# Machine-learning estimates for materials that may not exist (not calculations)

With ML-r2SCAN with HSE06 band edges, we obtain for a film of Ca5Sb3 on diamond(111) (remark: this method failed a lab check) a barrier height ΦBn of 3.93 eV.